Compound & Theory & Remark & Density [g/cm^3] \\
\hline
glassy P–Se–S (19 at.% P, 48 at.% Se and 33 at.% S) & ML-r²SCAN+rVV10 & a learned potential made the glass & 3.17 \\
glassy PTiSiO$_{x}$ (P:Ti:Si = 81:11:8) & ML-r²SCAN+rVV10 & a learned potential made the glass & 2.68 \\
glassy P$_{0.75}$Zr$_{0.25}$O$_{x}$ & ML-r²SCAN+rVV10 & a learned potential made the glass & 3.11 \\
amorphous Sb48As14S30Te8 & ML-r²SCAN+rVV10 & a learned potential made the glass & 5.04 \\
glassy SiLaO$_{x}$ (Si:La = 85:15) & ML-r²SCAN+rVV10 & a learned potential made the glass & 2.92 \\
amorphous Al32Hf26La26Fe16 oxynitride with 9% N & ML-r²SCAN+rVV10 & a learned potential made the glass & 6.21 \\
glassy Si$_{0.75}$Y$_{0.14}$Li$_{0.11}$O$_{x}$ & ML-r²SCAN+rVV10 & a learned potential made the glass & 2.71 \\
amorphous Ni35B27Al28P10 oxide & ML-r²SCAN+rVV10 & a learned potential made the glass & 3.27 \\
melt-quenched amorphous W–Mo–Al (49 at.% W, 44 at.% Mo and 7 at.% Al) & ML-DFT (r2SCAN) & a learned potential made the glass & 13.92 \\
melt-quenched amorphous Mo–Ta–Zr (38 at.% Mo, 34 at.% Ta and 28 at.% Zr) & ML-DFT (r2SCAN) & a learned potential made the glass & 10.86 \\
glassy Sn–Sb–Te (25 at.% Sn, 29 at.% Sb and 46 at.% Te) & ML-r²SCAN+rVV10 & a learned potential made the glass & 6.02 \\
melt-quenched amorphous Fe–Ni–Si–B (42 at.% Fe, 25 at.% Ni, 23 at.% Si and 10 at.% B) & ML-DFT (r2SCAN) & a learned potential made the glass & 6.98 \\
glassy Zr–B–N (49 at.% Zr, 34 at.% B and 17 at.% N) & ML-DFT (r2SCAN) & a learned potential made the glass & 6.03 \\
glassy Sn$_{0.44}$In$_{0.27}$Ga$_{0.16}$Zn$_{0.13}$O$_{x}$ & ML-r²SCAN+rVV10 & a learned potential made the glass & 6.43 \\
melt-quenched amorphous Fe–Ni–B (47 at.% Fe, 16 at.% Ni and 37 at.% B) & ML-DFT (r2SCAN) & a learned potential made the glass & 7.18 \\
glassy Si$_{0.57}$Hf$_{0.35}$Sr$_{0.08}$O$_{x}$ & ML-r²SCAN+rVV10 & a learned potential made the glass & 4.72 \\